Estimates from a network trained on simulations for materials that may not exist.

[ML-DFT-r2SCAN] GeO40Sr24Ti7 [I-4m2]: effective mass of a hole (m*h) = 3.9 m0
[ML-DFT-r2SCAN] Al4O7Pb [C2/c]: E_f = -2.97 eV/atom
[ML-r2SCAN+rVV10] TiRe(100) deposited on GeS(001) (remark: this method failed a lab check): separation work = 3.55 J/m^2
[an ML model of a learned potential] amorphous Sb17S12As14Se57: volumetric mass density = 4.47 g/cm3